Calculated results with some random noise added

low quartz (silica), As–Ga complex (AsSi–GaSi) by approximate HSE06 -> Ec − ε(0/−2) 2.26 eV
BN (F-43m), Ru migration by the interstitial mechanism, zinc-blende, charge +1, unpaired electrons: 1 by approximate r²SCAN -> migration barrier for 3D diffusion 2.13 eV
β-silicon nitride, Mg–H complex (Mg(Si)–H(i)) by approximate HSE06 -> binding energy of the complex (energy cost of separating the pair) for (Mg(Si)–H(i))⁻³ from Mg(Si)⁻² + H(i)⁻¹ -0.79 eV
monoclinic HfO2 (P21/c), Sn on Hf's site next to interstitial F by approximate HSE06 (remark: Sn_Hf–F_i can rearrange into a lower defect; F_i can rearrange into a lower defect) -> binding energy of the complex (energy cost of separating the pair) for Fermi energy at the conduction band edge 0.1 eV
wurtzite GaN (P63mc), Fe on Ga's site next to a vacancy of Ga by approximate HSE06 -> Ec − ε(+1/0) 2.41 eV
monoclinic ZrO2 (P21/c), C on O's site next to Mg on Zr's site by approximate HSE06 (remark: the host may rearrange around C_O–Mg_Zr(+6); C_O–Mg_Zr(+6) may not be converged) -> ε(+6/+4) − Ev 0.46 eV
β-Ga2O3 (C2/m), Hf on Ga's site next to Zn on Ga's site by approximate HSE06 -> binding energy of the complex (energy cost of separating the pair) for Fermi level at the host's own trapped hole's level -0.17 eV
SiGe (F-43m), Mg migration by the interstitial mechanism, ordered zinc-blende, charge +2 by approximate HSE06 -> migration barrier for 3D diffusion 1.22 eV